- Ni(111) on monazite-structured LaPO$_4$(001): ML-r²SCAN+rVV10 with HSE06 band edges E$_c$ − E$_F$ at the interface 3.30 eV
- Ag(111) on K-ended cubic perovskite-structured KMgF$_3$(001): ML-r²SCAN+rVV10 (remark: this method failed a lab check) interfacial work of separation 0.30 J m⁻²
- Ca$_5$Ge$_5$B$_9$N$_{19}$ [#3]: ML-GGA-PBEsol B$_0$ 142 GPa
- intermetallic BaNi$_4$In$_8$ [#139]: ML-r²SCAN free-carrier plasma frequency 3.93 eV
- BaFe$_2$SeO$_2$F$_4$ [#31]: ML-r²SCAN effective mass (holes) 23.6 mₑ
- Bi3La on amorphous Al2O3: ML-r²SCAN (remark: a learned potential made the glass; this method failed a lab check) effective work function 3.71 eV
- amorphous B70Ga23Sn7 oxide: ML-r²SCAN+rVV10 (remark: a learned potential made the glass) density (d) 2.98 g/cm3
- intermetallic NiAg (101) surface [#123]: ML-BEEF-vdW, on RPBE's structures S adsorption energy (BEEF-vdW) -1.65 eV
- TaSn$_2$/BAs(001) metal-semiconductor junction: ML-r²SCAN interfacial energy 0.95 J m⁻²
- strontium nickel nitride (Sr$_6$Ni$_7$N$_{14}$) [#2]: ML-r²SCAN heat of formation -0.44 eV per atom
- sodium strontium bismuth oxide (NaSr$_2$BiO) [#123]: ML-r²SCAN high-frequency dielectric constant 8.3
- Sr2Ge4Sb2O15 [R-3], Sb and Ge on each other's sites, charge: 0: ML-r²SCAN energy required to interchange two atoms on nearby lattice sites 1.24 eV